Estimates from a network trained on simulations for real and hypothetical materials (not simulated directly)

When largely disordered ScNb/zirconia, with 7 interfacial O atoms per nm² is calculated with ML-r2SCAN (remark: a learned potential made the glass), the unrelaxed work of separation is 4.05 J/m².
When crystalline W3Ti/zirconia, with 7 interfacial O atoms per nm² is calculated with ML-r2SCAN (remark: a learned potential made the glass), the unrelaxed work of separation is 3.28 J/m².
We ran ML-r2SCAN on crystalline Ta3NbN4/hafnium silicate (remark: a learned potential made the glass) and found that its unrelaxed work of separation is 0.70 J/m².
When Pt3Zr on amorphous HfSiO4 is calculated with ML-r2SCAN (remark: a learned potential made the glass), the unrelaxed work of separation is 1.28 J/m².
When Hf3Ir/zirconia is calculated with ML-r2SCAN (remark: a learned potential made the glass), the unrelaxed work of separation is 4.26 J/m².
We ran ML-r2SCAN on Mo3Ta on amorphous Al2O3 with 2 O/nm² between them (remark: a learned potential made the glass) and found that its unrelaxed work of separation is 2.28 J/m².
When NiRh/zirconia is calculated with ML-r2SCAN (remark: a learned potential made the glass), the unrelaxed work of separation is 1.92 J/m².
When crystalline Mo3Ta/zirconia, with 7 interfacial O atoms per nm² is calculated with ML-r2SCAN (remark: a learned potential made the glass), the unrelaxed work of separation is 2.82 J/m².